# Properties predicted by machine learning for known or invented materials (not calculations)

SbCrF6 (R-3m, No. 166) by ML-r2SCAN+U -> electron effective mass along the c axis 1.8 m₀